Estimates for ideal, clean interfaces

At the ML-r²SCAN+rVV10 level, a rhombohedral Sr3P2O8(01-12)/cubic boron nitride (110) junction shows a work of separation of 1.1 J/m^2.

At the ML-r²SCAN+rVV10 level, an AuCu3-type TmIn3(110)/CsCl-type TbZn(110) junction shows a work of separation of 2 J/m^2.

At the ML-r²SCAN+rVV10 level, a hexagonal Pt2Ge(10-10)/hexagonal Pd2Ge(10-10) junction shows a work of separation of 3.7 J/m^2.

At the ML-r²SCAN+rVV10 level, Im-3m Mo(100) on P4/mbm KAlF4(001) (remark: this method failed a lab check: work of separation) shows a work of separation of 0.1 J/m^2.

According to ML-r²SCAN+rVV10, an antiperovskite Ti3AlC(100)/orthorhombic indium monosulfide (100) junction (remark: this method failed a lab check: work of separation) has a work of separation of 2.5 J/m^2.

According to ML-r²SCAN+rVV10, F-43m CdSe(100) on Pbcn Rh2S3(100) has a work of separation of 1 J/m^2.

According to ML-r²SCAN+rVV10, a hcp lutetium(0001)/marcasite-type copper diselenide (001) junction has a work of separation of 4.2 J/m^2.

At the ML-r²SCAN+rVV10 level, a delafossite PtCoO2(11-20)/orthorhombic Zr3AlN(001) junction shows a work of separation of 3.8 J/m^2.